Estimates for ideal, clean interfaces

[ML-r2SCAN+rVV10] P4/mmm K2PtCl4(001) on Fm-3m Rb2SnCl6(100): work of separation = 0.55 J/m²
[ML-r2SCAN+rVV10] P63/mmc Lu(0001) on Imm2 Cu2SnTe3(010): work of separation = 2.22 J/m²